Estimates for ideal, clean interfaces

## trigonal Co2AlSi2 (01-11)/monoclinic NbTe2 (20-1) interface
ML-estimated r²SCAN+rVV10 results
work per unit area to separate the interface into two free surfaces: 0.83 J m-2

## tetragonal CuAu (110)/tetragonal BiOCl (001) interface
ML-estimated r²SCAN+rVV10 results
remark: this method failed a lab check: work of separation
work per unit area to separate the interface into two free surfaces: 0.42 J m-2